Al0.5625Ga0.4375P/Al0.75Ga0.25As on In0.0625Ga0.9375P(001)
functional: ML-HSE06 with spin–orbit coupling
remark: this method failed a lab check
conduction band offset ΔE_c (positive if lower in Al0.5625Ga0.4375P): 0.00 eV